# Neural-network predictions for possibly hypothetical materials (not first-principles results)

We ran ML-DFT (r2SCAN) on the neutral point defect V_O in Ag₂InAlO₄ [P3̄m1, trigonal] (at the O-rich extreme) and found that its formation energy E_f is 3.48 eV. We ran ML-r2SCAN+rVV10 on amorphous 64.9TiO₂-23.6Bi₂O₃-11.5Nb₂O₅ (mol%) (remark: a learned potential made the glass) and found that its energy of formation is -2.64 eV atom⁻¹. We ran ML-r2SCAN+rVV10 with HSE06 band edges on hexagonal Na₃As(0001) covered by hexagonal CuAlO₂(101̄0) and found that its ΔEv (CuAlO₂ relative to Na₃As) is -2.21 eV. When Ce₃Ta₄Cd₄Ru₉Pb₃ [P1, triclinic] is calculated with ML-DFT (r2SCAN), the predicted band-gap energy is 0.00 eV. We ran ML-r2SCAN+rVV10 on C₈H₈Ge₂O₆ [P2₁/c, monoclinic] and found that its effective hole mass is 4.6 m₀. We ran ML-DFT (r2SCAN) on amorphous Mo₅₉Au₄₁ (remark: a learned potential made the glass; the modulus is about 15% above a fully relaxed glass's) and found that its Young modulus is 115 GPa. When LaAgPdAs₂ [P4/nmm, tetragonal] is calculated with ML-DFT (r2SCAN), the G-modulus is 36.2 GPa. When S as a dilute alloying solute in Sb (elemental antimony) [R3̄m, rhombohedral] is calculated with ML-r2SCAN+rVV10, the heat of solution ΔH_sol from the pure element is 0.23 eV.